Surrogate-model predictions

surrogate hybrid DFT (HSE06) predicts that Lu on Hf's site next to Si on Hf's site in HfO2 (Pca21) has a binding energy Eb (isolated defects minus complex) for (Lu_Hf-Si_Hf)^{•} from Lu_Hf^{×} + Si_Hf^{•} of 0.44 eV.

surrogate hybrid DFT (HSE06) gives As on Al's site next to As on N's site in wurtzite AlN (P63mc) a binding energy Eb (isolated defects minus complex) for (As_Al-As_N)^{×} from As_Al^{×} + As_N^{×} of 1.01 eV.

surrogate hybrid DFT (HSE06) gives Si on C's site next to Zn on C's site in C (Fd-3m) a binding energy Eb (isolated defects minus complex) for n-type limit, EF = Ec of -1.95 eV.

surrogate hybrid DFT (HSE06) predicts that substitutional carbon on the oxygen site adjacent to substitutional tantalum on the titanium site in anatase (TiO2) has a binding energy Eb (isolated defects minus complex) for neutral pair from neutral constituents of 0.65 eV.

estimated hybrid DFT (HSE06) predicts that substitutional copper on the gallium site adjacent to substitutional titanium on the gallium site in wurtzite GaN (P63mc) has a binding energy Eb (isolated defects minus complex) for neutral pair from neutral constituents of 2.82 eV.

ML-predicted hybrid DFT (HSE06) gives substitutional beryllium on the tin site adjacent to substitutional magnesium on the tin site in α-SnO (P4/nmm) a binding energy Eb (isolated defects minus complex) for (Be_Sn-Mg_Sn)^{×} from Be_Sn^{×} + Mg_Sn^{×} of 0.28 eV.

ML-hybrid DFT (HSE06) gives substitutional barium on the zirconium site adjacent to substitutional tantalum on the zirconium site in monoclinic ZrO2 a binding energy Eb (isolated defects minus complex) for (Ba_Zr-Ta_Zr)^{••} from Ba_Zr^{•} + Ta_Zr^{•} of 0.07 eV.

estimated hybrid DFT (HSE06) gives C on O's site next to Ga on Cu's site in Cu2O (Pn-3m) a binding energy Eb (isolated defects minus complex) for (C_O-Ga_Cu)^{•} from C_O^{×} + Ga_Cu^{•} of 1.48 eV.

ML-predicted hybrid DFT (HSE06) predicts that substitutional fluorine on the oxygen site adjacent to substitutional sulfur on the oxygen site in alpha-quartz SiO2 (P3221) has a binding energy Eb (isolated defects minus complex) for (F_O-S_O)^{•} from F_O^{•} + S_O^{×} of 0.59 eV.

surrogate hybrid DFT (HSE06) gives substitutional fluorine on the oxygen site adjacent to substitutional phosphorus on the oxygen site in monoclinic Ga2O3 a binding energy Eb (isolated defects minus complex) for (F_O-P_O)^{••••••} from F_O^{•} + P_O^{•••••} of -1.22 eV.

surrogate hybrid DFT (HSE06) predicts that substitutional silver on the boron site adjacent to substitutional silicon on the boron site in h-BN (P63/mmc) has a binding energy Eb (isolated defects minus complex) for neutral pair from neutral constituents of 3.3 eV.

ML-hybrid DFT (HSE06) predicts that Mn on Mo's site next to interstitial H in 2H-MoS2 (P63/mmc) has a binding energy Eb (isolated defects minus complex) for p-type limit, EF = Ev of -0.24 eV.

surrogate hybrid DFT (HSE06) predicts that substitutional tantalum on the hafnium site adjacent to the fluorine interstitial in ordered Hf0.5Zr0.5O2 (Pc) (long-range-ordered alloy) has a binding energy Eb (isolated defects minus complex) for (Ta_Hf-F_i)′′ from Ta_Hf′ + F_i′ of 0.16 eV.

ML-estimated hybrid DFT (HSE06) predicts that substitutional zirconium on the yttrium site adjacent to a native yttrium interstitial in cubic Y2O3 (Ia-3) has a binding energy Eb (isolated defects minus complex) for (Zr_Y-Y_i)^{••} from Zr_Y^{•} + Y_i^{•} of 0.55 eV.

surrogate hybrid DFT (HSE06) gives substitutional carbon on the oxygen site adjacent to the nitrogen interstitial in rutile SnO2 a binding energy Eb (isolated defects minus complex) for neutral pair from neutral constituents of 3.02 eV.

ML-predicted hybrid DFT (HSE06) gives C on Ga's site next to N on As's site in zinc-blende GaAs (F-43m) a binding energy Eb (isolated defects minus complex) for (C_Ga-N_As)′ from C_Ga′ + N_As^{×} of 0.68 eV.